Estimates for ideal, clean interfaces

Within surrogate r2SCAN+rVV10, orthorhombic Rb₂PtS₂(001)/tetragonal ThOSe(001) is found to have an interfacial work of separation of 0.4 J m⁻².

Within surrogate r2SCAN+rVV10, B35 CoSn(202̄1)/α-GaF₃(011̄2) (remark: this method failed a lab check: work of separation) is found to have an interfacial work of separation of 0.6 J m⁻².